# A fitted model's guesses for known or invented materials

## HfZn2Ge [P4/mmm], (111) surface
ML-r²SCAN results
adsorption energy of OH by r2SCAN: -1.4 eV

## (001)-oriented Sc₄CoNi₂ surface [I4/mmm, No. 139]
ML-RPBE results
adsorption energy of H by RPBE: -0.6 eV

## (111)-oriented Zn₂SnO₄ surface [Pbam, No. 55]
an ML model of the study of adsorption in HSE06 (starting from r2SCAN+rVV10's structures) results
adsorption energy of O by HSE06: 3.3 eV

## (0001)-oriented Hf₃InBi₂ surface [P6₃/mmc, No. 194]
an ML model of the study of adsorption in HSE06+D4 (starting from r2SCAN's structures) results
adsorption energy of O by HSE06+D4: -3.0 eV

## (111)-oriented VCo₂₀Al₂B₆ surface [Fm3̄m, No. 225]
ML-r²SCAN results
adsorption energy of HCOO by r2SCAN: -2.3 eV

## (101)-oriented MnSi₂ surface [C2/m, No. 12]
ML-RPBE results
adsorption energy of N by RPBE: -0.3 eV

## (100)-oriented Rh₅PdPt₆ surface [Immm, No. 71]
ML-RPBE results
adsorption energy of N by RPBE: -0.1 eV

## (010)-oriented Zr₆Mn₇As₂Pd₂ surface [Cm, No. 8]
ML-RPBE results
adsorption energy of H by RPBE: -0.8 eV

## (130)-oriented Zr₂AsH surface [Cmcm, No. 63]
ML-r²SCAN results
adsorption energy of Cl by r2SCAN: -2.7 eV

## TiCrB2 [Pmc21], (010) surface
ML-r²SCAN results
adsorption energy of N by r2SCAN: -2.7 eV

## PuNi2Ge2 [I4/mmm], (103) surface
ML-RPBE results
adsorption energy of H by RPBE: 0.0 eV

## Sc2MnSnN2O2 [P-3m1], (0001) surface
an ML model of the study of adsorption in HSE06 (starting from r2SCAN's structures) results
adsorption energy of CO by HSE06: -0.2 eV

## (011)-oriented Hf₄Zr₃Sc₈GePb₂ surface [Immm, No. 71]
an ML model of the study of adsorption in HSE06+D4 (starting from r2SCAN's structures) results
adsorption energy of Cl by HSE06+D4: -3.2 eV

## Ho4ZnNiAu6 [P-6], (12-31) surface
an ML model of the study of adsorption in HSE06+D4 (starting from r2SCAN's structures) results
adsorption energy of CH3 by HSE06+D4: 0.2 eV

## (110)-oriented ScRh₃C surface [Pm3̄m, No. 221]
an ML model of the study of adsorption in HSE06+D4 (starting from r2SCAN's structures) results
adsorption energy of N by HSE06+D4: -0.7 eV

## (100)-oriented Ni₂Ge₂Se₃O₃ surface [P2₁, No. 4]
ML-RPBE results
adsorption energy of CH3 by RPBE: 0.8 eV

## (001)-oriented Lu₁₅Zr₇PtN₁₅ surface [P4̄m2, No. 115]
an ML model of the study of adsorption in HSE06 (starting from r2SCAN's structures) results
adsorption energy of H by HSE06: -0.7 eV

## (100)-oriented Nb₃Zn₅Mo₂Ir₅ surface [Cmc2₁, No. 36]
ML-RPBE results
adsorption energy of H by RPBE: -0.5 eV

## (011̄1)-oriented SnPt₂Ga₂ surface [P3̄m1, No. 164]
an ML model of the study of adsorption in HSE06+D4 (starting from r2SCAN's structures) results
adsorption energy of O by HSE06+D4: 0.9 eV

## (112̄2)-oriented BaAg₄Al₆ surface [P6̄m2, No. 187]
an ML model of the study of adsorption in HSE06 (starting from r2SCAN's structures) results
adsorption energy of H by HSE06: -0.4 eV

## Ti3HfAl2C2 [P3m1], (0001) surface
an ML model of the study of adsorption in HSE06 (starting from r2SCAN's structures) results
adsorption energy of H by HSE06: -1.6 eV

## TaIr [P4/mmm], (101) surface
ML-RPBE results
adsorption energy of S by RPBE: -2.6 eV

## (110)-oriented NbW₂MoS₈ surface [Pmm2, No. 25]
an ML model of the study of adsorption in HSE06+D4 (starting from r2SCAN's structures) results
adsorption energy of H by HSE06+D4: -1.0 eV

## (010)-oriented ThCo₂Ni₃ surface [Cmmm, No. 65]
ML-r²SCAN results
adsorption energy of H2O by r2SCAN: -0.9 eV

## (121)-oriented HfCuAl surface [Imma, No. 74]
ML-r²SCAN results
adsorption energy of F by r2SCAN: -2.4 eV

## (201̄)-oriented C₁₈H₁₂O₁₄Yb₂ surface [P1̄, No. 2]
an ML model of the study of adsorption in HSE06+D4 (starting from r2SCAN's structures) results
adsorption energy of H by HSE06+D4: -0.4 eV

## TiMo2S4 [C2/m], (001) surface
ML-r²SCAN results
adsorption energy of S by r2SCAN: -1.2 eV

## ZnAg [P4/nmm], (001) surface
ML-BEEF-vdW, on RPBE's structures results
adsorption energy of H by BEEF-vdW: 0.5 eV

## (112̄1)-oriented ThNiPd surface [P6̄2m, No. 189]
ML-BEEF-vdW, on RPBE's structures results
adsorption energy of CO by BEEF-vdW: -1.7 eV

## SrAu2Ga3 [P6/mmm], (10-10) surface
ML-RPBE results
adsorption energy of Cl by RPBE: -1.8 eV

## (010)-oriented Ba₆IrAl₂ surface [Pnnm, No. 58]
ML-RPBE results
adsorption energy of N by RPBE: -1.0 eV

## (112)-oriented Pd₄Au₃Y surface [P4/mmm, No. 123]
ML-RPBE results
adsorption energy of O by RPBE: 1.0 eV